# Values estimated by a neural network for possibly hypothetical materials (not simulated directly)

* triclinic Ni₅(AsO₃)₄H₂ (space group P1̄), T = 300 K: ML-r²SCAN+U upper cut-off frequency enclosing 50% of the integrated spectral thermal conductivity κ(ω) 48 cm⁻¹